Surrogate-model predictions

crystal	theory	remark	result
GaO$_{2}$H(100)/ZrSiO$_{4}$(110)	ML-estimated r2SCAN+rVV10	-	interface separation energy 1.3 J/m2
Fe$_{3}$O$_{4}$(100)/SnF$_{4}$(001)	ML-estimated r2SCAN+rVV10	this method failed a lab check: work of separation	interface separation energy 0.98 J/m2
CuAu(110)/β-W(111)	ML-estimated r2SCAN+rVV10	-	interface separation energy 4.25 J/m2
BaF$_{2}$(111)/Y$_{3}$TaO$_{7}$(110)	ML-estimated r2SCAN+rVV10	-	interface separation energy 1.04 J/m2
ZrTe(10$\bar{1}$1)/Pd$_{3}$Te$_{2}$(021)	ML-estimated r2SCAN+rVV10	-	interface separation energy 2.38 J/m2
Nb$_{4}$O$_{5}$(201)/MgBr$_{2}$(0001)	ML-estimated r2SCAN+rVV10	this method failed a lab check: work of separation	interface separation energy 0.39 J/m2
TbNiSb(100)/Hg$_{3}$S$_{2}$Cl$_{2}$(100)	ML-estimated r2SCAN+rVV10	-	interface separation energy 1.69 J/m2
Ir(001) on a PtCoO$_{2}$(01$\bar{1}$2) substrate	ML-estimated r2SCAN+rVV10	this method has passed no lab check, and failed one on pairs that react	work of interfacial separation per unit area 3.09 J/m2
NbAs(001)/K$_{2}$SnCl$_{6}$(110)	ML-estimated r2SCAN+rVV10	this method failed a lab check: work of separation	interface separation energy 1.92 J/m2
TaC(100)/Y$_{2}$C(0001)	ML-estimated r2SCAN+rVV10	-	interface separation energy 2.62 J/m2
ThP(100)/PbS(100)	ML-estimated r2SCAN+rVV10	this method failed a lab check: work of separation	interface separation energy 1.47 J/m2
Nb$_{4}$AlC$_{3}$(0001)/KF(100)	ML-estimated r2SCAN+rVV10	this method failed a lab check: work of separation	interface separation energy 0.39 J/m2
P6/mmm YCu5(11-21) on P63/mmc MoS2(0001)	ML-estimated r2SCAN+rVV10	this method failed a lab check: work of separation	interface separation energy 1.25 J/m2
Be(0001) on a Ni$_{2}$Si(210) substrate	ML-estimated r2SCAN+rVV10	this method has passed no lab check, and failed one on pairs that react	work of interfacial separation per unit area 3.78 J/m2
PtTe$_{2}$(0001)/Li(110)	ML-estimated r2SCAN+rVV10	-	interface separation energy 1.49 J/m2
Fd-3m ScNi2(111) on Pm-3m TiIr3(111)	ML-estimated r2SCAN+rVV10	-	interface separation energy 4.89 J/m2
Fm-3m TiN(100) on P-3m1 BaMg2P2(10-11)	ML-estimated r2SCAN+rVV10	this method failed a lab check: work of separation	interface separation energy 0.69 J/m2
I-4 Cu2ZnGeTe4(001) on Fm-3m SrS(100)	ML-estimated r2SCAN+rVV10	-	interface separation energy 0.7 J/m2
Ti$_{2}$GaN(10$\bar{1}$0)/RuO$_{2}$(100)	ML-estimated r2SCAN+rVV10	-	interface separation energy 2.85 J/m2
BAs(110)/SrS$_{2}$(112)	ML-estimated r2SCAN+rVV10	-	interface separation energy 0.73 J/m2
AlGaAs$_{2}$(112) [zincblende (110)]/perovskite CaSnO$_{3}$(001)	ML-estimated r2SCAN+rVV10	-	interface separation energy 1.62 J/m2
ThN(111)/SnSe(100) [Pnma]	ML-estimated r2SCAN+rVV10	this method failed a lab check: work of separation	interface separation energy 1.77 J/m2
Zn(0001) on ZnTiO3(10−14) (ilmenite structure)	ML-estimated r2SCAN+rVV10	this method failed a lab check: a work of adhesion's change between two substrates	work of interfacial separation per unit area 0.63 J/m2
BaZrN$_{2}$(001)/Sc$_{2}$O$_{2}$S(0001)	ML-estimated r2SCAN+rVV10	-	interface separation energy 0.68 J/m2
FePt(100)/Ta$_{2}$B(211)	ML-estimated r2SCAN+rVV10	-	interface separation energy 5 J/m2
Pnnm Zr2Se(110) on Fm-3m Co(110)	ML-estimated r2SCAN+rVV10	-	interface separation energy 4 J/m2
VTc(111)/AlTi$_{4}$N$_{3}$(0001)	ML-estimated r2SCAN+rVV10	-	interface separation energy 4.69 J/m2
TaGe$_{2}$(10$\bar{1}$1)/Ca$_{2}$PI(0001)	ML-estimated r2SCAN+rVV10	this method failed a lab check: work of separation	interface separation energy 0.31 J/m2
ferroelectric orthorhombic HfO2(100)/cubic K2PtCl6(100) interface	ML-estimated r2SCAN+rVV10	-	interface separation energy 0.33 J/m2
Pd(110)/WSe$_{2}$(0001)	ML-estimated r2SCAN+rVV10	this method failed a lab check: work of separation	interface separation energy 1.37 J/m2
RuAl(111)/HfO$_{2}$(010) [Pbca]	ML-estimated r2SCAN+rVV10	this method failed a lab check: work of separation	interface separation energy 2.22 J/m2
CoSi(110)/NbRh$_{3}$(110)	ML-estimated r2SCAN+rVV10	-	interface separation energy 4.52 J/m2